Output of a DFT surrogate for real and hypothetical materials (not calculations):

ML-r2SCAN+rVV10 with HSE06 band edges run on cubic BaTe(100) on cubic ZnAl₂S₄(100) finished: valence-band edge of BaTe above that of ZnAl₂S₄ = 1.97 eV
ML-r2SCAN+rVV10 with HSE06 band edges run on tetragonal Ca₄P₂O(101) on cubic Si(100), fit 3 finished: valence-band edge of Ca₄P₂O above that of Si = -0.57 eV
ML-r2SCAN+rVV10 with HSE06 band edges run on cubic KHgF₃(100) on cubic CaS(100) finished: valence-band edge of KHgF₃ above that of CaS = -1.27 eV
ML-r2SCAN+rVV10 with HSE06 band edges run on Pbca PdSe2(001) on P43212 ZnP2(001) finished: valence-band edge of PdSe₂ above that of ZnP₂ = 0.38 eV
ML-r2SCAN+rVV10 with HSE06 band edges run on orthorhombic AlTaO₄(010) on trigonal La₂O₃(0001) finished: valence-band edge of AlTaO₄ above that of La₂O₃ = -0.51 eV
ML-r2SCAN+rVV10 with HSE06 band edges run on tetragonal Ca₂ZnN₂(110) on monoclinic InTaO₄(110) finished: valence-band edge of Ca₂ZnN₂ above that of InTaO₄ = 2.58 eV
ML-r2SCAN+rVV10 with HSE06 band edges run on monoclinic BiVO₄(010) on hexagonal Ca₅P₃O₁₂F(0001) finished: valence-band edge of BiVO₄ above that of Ca₅P₃O₁₂F = 0.52 eV
ML-r2SCAN+rVV10 with HSE06 band edges run on P21/c La2SiO5(10-1) on P42/mnm SnO2(110), fit 2 finished: valence-band edge of La₂SiO₅ above that of SnO₂ = 0.53 eV
ML-r2SCAN+rVV10 with HSE06 band edges run on hexagonal InGaO₃(10-10) on monoclinic Bi₂Se₃O₁₀(100) finished: valence-band edge of InGaO₃ above that of Bi₂Se₃O₁₀ = 0.71 eV
ML-r2SCAN+rVV10 with HSE06 band edges run on cubic RuTe₂(110) on rhombohedral MgPdF₆(01-12) finished: valence-band edge of RuTe₂ above that of MgPdF₆ = 2.86 eV
ML-r2SCAN+rVV10 with HSE06 band edges run on orthorhombic YScO₃(100) on hexagonal MoTe₂(0001) finished: valence-band edge of YScO₃ above that of MoTe₂ = -1.92 eV
ML-r2SCAN+rVV10 with HSE06 band edges run on Pnma BaCu2Se2(101) on Fm-3m SrO(100) finished: valence-band edge of BaCu₂Se₂ above that of SrO = 1.70 eV
ML-r2SCAN+rVV10 with HSE06 band edges run on rhombohedral TlSbTe₂(0001) on cubic RbF(100) finished: valence-band edge of TlSbTe₂ above that of RbF = 4.29 eV
ML-r2SCAN+rVV10 with HSE06 band edges run on cubic BaF₂(111) on cubic BeSe(110) finished: valence-band edge of BaF₂ above that of BeSe = -4.56 eV
ML-r2SCAN+rVV10 with HSE06 band edges run on Pnma Sn2S3(101) on Fd-3m C(110) finished: valence-band edge of Sn₂S₃ above that of C = 1.13 eV
ML-r2SCAN+rVV10 with HSE06 band edges run on P-3m1 MgI2(01-11) on P63mc AlN(10-10) finished: valence-band edge of MgI₂ above that of AlN = 0.53 eV
ML-r2SCAN+rVV10 with HSE06 band edges run on R-3m RbTmS2(10-14) on P42/mnm NiF2(110) (remark: 4f levels left out) finished: valence-band edge of RbTmS₂ above that of NiF₂ = 2.69 eV
ML-r2SCAN+rVV10 with HSE06 band edges run on cubic BaS(100) on orthorhombic Si₂N₂O(110), fit 3 finished: valence-band edge of BaS above that of Si₂N₂O = 0.81 eV
ML-r2SCAN+rVV10 with HSE06 band edges run on SiO₂(101) (P4₁2₁2) on cubic LiI(111) finished: valence-band edge of SiO₂ above that of LiI = -3.07 eV
ML-r2SCAN+rVV10 with HSE06 band edges run on cubic PbSe(111) on cubic GaAs(111)A, fit 3 finished: valence-band edge of PbSe above that of GaAs = -0.03 eV
ML-r2SCAN+rVV10 with HSE06 band edges run on rhombohedral Ba₂BiSbO₆(01-12) on hexagonal MoSe₂(0001) finished: valence-band edge of Ba₂BiSbO₆ above that of MoSe₂ = 0.66 eV
ML-r2SCAN+rVV10 with HSE06 band edges run on P41212 SiO2(101) on P21/c Ba2Bi2O5(10-1) finished: valence-band edge of SiO₂ above that of Ba₂Bi₂O₅ = -3.17 eV
ML-r2SCAN+rVV10 with HSE06 band edges run on cubic AlSb(110) on cubic CsH(100) finished: valence-band edge of AlSb above that of CsH = -0.07 eV
ML-r2SCAN+rVV10 with HSE06 band edges run on cubic Cu₃VSe₄(110) on tetragonal AgGaSe₂(101) finished: valence-band edge of Cu₃VSe₄ above that of AgGaSe₂ = 0.40 eV